Predictions of a model fitted to DFT (not first-principles results):

| Compound | Symmetry | System | Functional | Remark | Result |
|---|---|---|---|---|---|
| Mg3ZnO4 (magnesium zinc oxide) | Pmn21 | - | ML-r2SCAN | - | bulk modulus 131 GPa |
| GeAsSe | Pnna | O on Se's site, in the growth that favours it most | ML-r2SCAN+rVV10 with HSE06 band edges | further charges may be stable | formation energy with Fermi level in mid gap 0.81 eV |